Estimates for ideal, clean interfaces

Within surrogate r2SCAN+rVV10, InP(100)/PbSe(110) is found to have a work of separation of 0.83 J/m².